| crystal | symmetry | system | functional | remark | result |
|---|---|---|---|---|---|
| Zn2SnON2 | I-4m2 | - | ML-DD-r2SCANH with spin-orbit coupling | - | estimated band-gap energy 1.48 eV |
| tetragonal Pt$_7$Sn$_8$Ni$_{16}$ | I4/mmm | - | ML-r2SCAN meta-GGA | - | estimated band-gap energy 0.00 eV |
| Zn3InGaO6 | R3m | Sn on In's site | ML-HSE06 hybrid DFT | further charges may be stable | (+1/0) thermodynamic transition level above the valence band edge 2.82 eV |
| monoclinic SnNb$_2$O$_6$ (tin niobate) | C2/c | Sn-site Sb | ML-r2SCAN with HSE06 band edges | further charges may be stable | (+1/0) thermodynamic transition level above the valence band edge 2.17 eV |
| Al(111)–CaO(110) (rock salt type) interface | - | - | ML-r2SCAN+rVV10 with HSE06 band edges | - | n-type Schottky barrier 1.26 eV |
| PbSnO3/Ba0.5Pb0.5TiO3 on KTa0.25Nb0.75O3(001) | - | - | an ML model of a dielectric-dependent hybrid + SOC | this method failed a lab check | valence band lineup (PbSnO$_3$ measured from Ba$_{0.5}$Pb$_{0.5}$TiO$_3$) -0.35 eV |
| La$_{0.5}$Bi$_{0.5}$Al$_{0.5}$Lu$_{0.5}$O$_3$/Ba$_{0.5}$Pb$_{0.5}$Zr$_{0.75}$Hf$_{0.25}$O$_3$ heterojunction on a (001) KNbO$_3$ substrate | - | - | an ML model of a dielectric-dependent hybrid + SOC | this method failed a lab check | conduction band lineup (Ba$_{0.5}$Pb$_{0.5}$Zr$_{0.75}$Hf$_{0.25}$O$_3$ measured from La$_{0.5}$Bi$_{0.5}$Al$_{0.5}$Lu$_{0.5}$O$_3$) -0.10 eV |
| orthorhombic InEuI$_3$(150) surface | Cmcm | - | ML-r2SCAN meta-GGA | - | surface energy per unit area 0.14 J/m2 |
| a-HfO$_2$ covered by TiBi | - | - | ML-r2SCAN meta-GGA | a learned potential made the glass | unrelaxed work of adhesion 1.21 J/m2 |
| Ti2PdN | P-62m | - | ML-r2SCAN meta-GGA | - | ρ(300 K) 40.1 μΩ-cm |
| Na8TeCl6 | Fm-3m | - | ML-r2SCAN+rVV10 | - | modulus of rigidity (G) 14.3 GPa |
| Nd2NiTiO6 | P21/c | - | ML-r2SCAN+U and HSE06 | - | low-frequency dielectric constant 22.8 |